Dy2Pt3InSi4 (space group P-4m2)
functional: ML-r²SCAN
compression modulus: 146 GPa